Values estimated by a neural network for known or invented materials (not simulated directly)

Calculations on BaGe(PO4)2 [No. 147] with ML-r2SCAN+rVV10 yield a shear modulus of elasticity of 54 GPa.
With ML-r2SCAN, we obtain for Mg2Zr14Sc3Si3Pt9 [No. 115] a shear modulus of elasticity of 57 GPa.
Calculations on MoP2 [No. 6] with ML-r2SCAN yield a shear modulus of elasticity of 124 GPa.
With ML-r2SCAN, we obtain for SbCuW2O8 [P-1] a shear modulus of elasticity of 40.3 GPa.
With ML-r2SCAN, we obtain for LuRu2As2 [No. 139] a shear modulus of elasticity of 69 GPa.
Calculations on Sr2Mg9As3N15 [No. 1] with ML-r2SCAN yield a shear modulus of elasticity of 55 GPa.
Calculations on KVF4·2H2O [No. 15] with ML-r2SCAN+U yield a shear modulus of elasticity of 13.8 GPa.
With ML-r2SCAN+rVV10, we obtain for BiAsTe3 [Pnma] a shear modulus of elasticity of 12.8 GPa.
With ML-r2SCAN+U+rVV10, we obtain for MnNi2Ag2Pd2F16 [P-3] a shear modulus of elasticity of 19.9 GPa.
With ML-r2SCAN, we obtain for Sc8Ru2Pd [No. 149] a shear modulus of elasticity of 22.1 GPa.
Calculations on Co2SbTe2 [No. 194] with ML-r2SCAN+rVV10 yield a shear modulus of elasticity of 31.4 GPa.
With ML-r2SCAN, we obtain for Er3Mg4CrInNi6 [No. 121] a shear modulus of elasticity of 37.7 GPa.
Calculations on Pt2TlBi [P-6m2] with ML-r2SCAN yield a shear modulus of elasticity of 32.0 GPa.
With ML-r2SCAN, we obtain for CaNpCu4TeAs [No. 12] a shear modulus of elasticity of 34.0 GPa.
Calculations on Zr9P3C8 [No. 166] with ML-r2SCAN yield a shear modulus of elasticity of 138 GPa.
With ML-r2SCAN, we obtain for Np2Pt2Cd [P4/mbm] a shear modulus of elasticity of 34.2 GPa.